1. MgY2Sb2(PaO4)6 (R-3), (2-1-16) surface: ML-r²SCAN+U surface energy 1.07 J/m²
2. Mg6RhAg2 (P-3m1), (10-13) surface plane: ML-r2SCAN surface energy 0.96 J/m²
3. C7H8N2O4 (P-1), (1-22) surface plane: ML-r2SCAN surface energy 0.12 J/m²
4. W5Cr4 (I4/mmm), (110) surface plane: ML-r2SCAN surface energy 3.17 J/m²